Formula	Symmetry	Functional	Result
C10H13NO2S	P-1	ML-r2SCAN+rVV10	energy spacing of the two uppermost valence bands 0.054 eV
PrSe2Br2	C2/m, no. 12	ML-r2SCAN + SOC	spin splitting ΔCB 0.0 meV